These calculated values have been blurred a little, so none is exact

formula; symmetry; system; method; remark; result
α-quartz silicon dioxide; -; Sn_Si–H_i center; approximate HSE; -; pair binding energy (positive means attraction) for n-type limit, EF = Ec 0.12 eV
wurtzite AlN; P63mc; Li on Al's site next to Ti on Al's site; approximate HSE; -; pair binding energy (positive means attraction) for Li_Al′ + Ti_Al^• -> (Li_Al–Ti_Al)^× 0.86 eV
α-stannous oxide; -; F_O–N_O center; approximate HSE; -; pair binding energy (positive means attraction) for F_O^• + N_O′ -> (F_O–N_O)^× 0.54 eV
cubic boron arsenide; No. 216; Si_As–Si_B center; approximate HSE; -; pair binding energy (positive means attraction) for neutral pair from neutral constituents 2.37 eV
Si (silicon); -; Ga_Si–Va_Si center; approximate HSE; the host may rearrange around v_Si(-2); pair binding energy (positive means attraction) for n-type limit, EF = Ec 0.38 eV
ZnO (zinc(II) oxide); -; Al_Zn–S_O center; approximate HSE; -; pair binding energy (positive means attraction) for Al_Zn^• + S_O^× -> (Al_Zn–S_O)^• -0.35 eV
GaN (gallium(III) nitride); -; Cd_Ga–Zn_Ga center; approximate HSE; -; pair binding energy (positive means attraction) for n-type limit, EF = Ec -0.4 eV
cubic scandia; No. 206; Va_O–H_i center; approximate HSE; the atom fills the vacancy; pair binding energy (positive means attraction) for Va_O^• + H_i′ -> (Va_O–H_i)^× 1.24 eV
bixbyite indium(III) oxide; No. 206; W_In–Zr_In center; approximate HSE; -; pair binding energy (positive means attraction) for Fermi level at the host's own trapped hole's level -1.06 eV
hexagonal lanthana; No. 164; N_O–Si_La center; approximate HSE; "N_O–Si_La(+6) may not be converged; the host may rearrange around N_O(+5); N_O(+5) may not be converged"; pair binding energy (positive means attraction) for N_O^••••• + Si_La^• -> (N_O–Si_La)^•••••• 0.81 eV
rhombohedral LAO; -; Ca_La–Si_Al center; approximate HSE; -; pair binding energy (positive means attraction) for Ca_La^× + Si_Al^• -> (Ca_La–Si_Al)^• 0.1 eV
4H-silicon carbide; -; Al_Si–Va_C center; approximate HSE; -; pair binding energy (positive means attraction) for neutral pair from neutral constituents 3.11 eV
anatase (titania); -; Y_Ti–Va_O center; approximate HSE; -; pair binding energy (positive means attraction) for Y_Ti^× + Va_O^•• -> (Y_Ti–Va_O)^•• 0.06 eV
α-Al2O3; R-3c; Hf on Al's site next to a vacancy of O; approximate HSE; -; pair binding energy (positive means attraction) for p-type limit, EF = Ev -0.89 eV
HfZrO4; Pc; C on O's site next to Mg on Hf's site, an ordered alloy; approximate HSE; the host may rearrange around Mg_Hf(0); pair binding energy (positive means attraction) for neutral pair from neutral constituents 5.42 eV
CdTe (cadmium telluride); -; P_Te–Va_Te center; approximate HSE; -; pair binding energy (positive means attraction) for neutral pair from neutral constituents 1.33 eV